Calculated results with some random noise added

Si, P_Si–C_Si complex / approximate HSE / transition level ε(0/+) measured from the VBM: 0.67 eV
bixbyite In₂O₃ (Ia3̄, #206), Coᵢ migration, triply positive / approximate r²SCAN (remark: At the highest saddle the closed shell isn't the lowest electronic state; If the spin changes on the way, to 2 unpaired electrons, the barrier in r2SCAN in the smaller cell could be as low as 1.27 eV; If the spin changes on the way, to 4 unpaired electrons, the barrier in r2SCAN could be as low as 1.04 eV; If the spin changes on the way, to 4 unpaired electrons, the barrier in HSE06 could be as low as 0.83 eV) / barrier to long-range migration in three dimensions: 1.94 eV
AlN, V_Al–Hf_Al complex / approximate HSE / transition level ε(+/2+) measured from the VBM: -0.21 eV
α-Al₂O₃ (R3̄c, #167), Si_Al–Hf_Al complex / approximate HSE / transition level ε(2−/0) measured from the VBM: 7.08 eV
rhombohedral LaAlO3 (R-3c), N on O's site next to N on O's site / approximate HSE / transition level ε(+/2+) measured down from the CBM: 3.22 eV
low quartz (SiO₂), F_O–As_Si complex / approximate HSE / Eb (EF at the VBM, > 0 is attractive): -0.98 eV
Mo, Mo-vacancy-assisted migration of Mo-site Ti / approximate r²SCAN / barrier to long-range migration in three dimensions: 1.1 eV
anatase TiO₂, Y_Ti–Y_Ti complex / approximate HSE / transition level ε(2−/−) measured from the VBM: 0.86 eV